compound & method & remark & work of separation W_sep without relaxation [J m-2] \\
\hline
SiO2 with a TaCa overlayer & ML-DFT-r2SCAN & a learned potential made the glass & 2.75 \\
ZrO2 with a CaPt overlayer & ML-DFT-r2SCAN & a learned potential made the glass & 2.47 \\
HfO2 with a crystalline AlHf overlayer & ML-DFT-r2SCAN & a learned potential made the glass & 3.20 \\
ZrO2 with an AlBa overlayer & ML-DFT-r2SCAN & a learned potential made the glass & 2.19 \\
ZrO2 with an Os3Ru overlayer & ML-DFT-r2SCAN & a learned potential made the glass & 2.27 \\
HfO2 with a PbTi overlayer, with 2 O/nm² at the interface & ML-DFT-r2SCAN & a learned potential made the glass & 2.34 \\
Al2O3 with a PbSn overlayer, with 7 O/nm² at the interface & ML-DFT-r2SCAN & a learned potential made the glass & 2.40 \\
HfO2 with a largely disordered BaRu overlayer, with 4.5 O/nm² at the interface & ML-DFT-r2SCAN & a learned potential made the glass & 2.70 \\